ML-r²SCAN gives Ta2Ir3Sn [P4/mmm] a ρ0 × λ of 10.0 ×10⁻¹⁶ Ω m².
ML-r²SCAN predicts that Ra7CaMn4Al4O24 [R3m] has a μ_0M_s of 0.161 T.
ML-HSE predicts that C6H4IHgNO2 [C2/c] has an estimated min. direct gap of 3.61 eV.
ML-HSE predicts that RbSrTiAgO4 [P1] has an estimated min. direct gap of 4.10 eV.
ML-r2SCAN+rVV10 predicts that CuB5Se4 [I-4] has an average volume per atom of 13.5 Å³/atom.
ML-r²SCAN predicts that Eu(OH)Br [P63mc] has an E(VB) − E(VB−1) in the spin channel of the valence-band maximum of 0.000 eV.
ML-r²SCAN predicts that HfNb3Bi2 [Pnnm] has a reflectivity at 650 nm of 53.8 %.
ML-r²SCAN predicts that CaPrIn2 [Fm-3m] has an avg. Im ε_inter for λ from 800 to 2500 nm of 18.5.
ML-r²SCAN gives SrHfTe3 [C2] (at 300 K) a lattice thermal conductivity of a polycrystal with 100 nm grains of 0.67 W m⁻¹ K⁻¹.
ML-r²SCAN predicts that La2AlGe [Amm2] (remark: probably metallic, and in good metals electrons carry most of the heat) has a minimal lattice thermal conductivity (k_min) of 0.574 W m⁻¹ K⁻¹.
ML-r2SCAN+rVV10 predicts that PdNF [P-1] has an ε″ (interband, 1.5 eV) of 2.59.
ML-r²SCAN gives Hg3O2F2 [P21/c] (at 300 K) a median lifetime of heat-carrying phonons of 5.5 ps.